tetragonal NiSnRu3O7 (I4/mmm) was studied in ML-r²SCAN+rVV10, where its spectral width of the indefinite-permittivity range equals 0.118 eV. tetragonal GaSi2GePt2 (P4mm) was studied in ML-r²SCAN, where its spectral width of the indefinite-permittivity range equals 0.000 eV. Within ML-r²SCAN, hexagonal ordered Ba0.5Ca0.5Ag2 (P6/mmm) is found to have a spectral width of the indefinite-permittivity range of 0.000 eV. KSrCu10 (Pmmm) was studied in ML-r²SCAN, where its spectral width of the indefinite-permittivity range equals 0.000 eV. Within ML-r²SCAN, orthorhombic In2Pd5Ac (Pbam) is found to have a spectral width of the indefinite-permittivity range of 0.000 eV. Within ML-r²SCAN, ScAs7Pd12W (P-3) is found to have a spectral width of the indefinite-permittivity range of 0.000 eV. Within ML-r²SCAN, hexagonal TiAsZn (P-62m) is found to have a spectral width of the indefinite-permittivity range of 0.000 eV. TeZnSn (Amm2) was studied in ML-r²SCAN, where its spectral width of the indefinite-permittivity range equals 0.002 eV.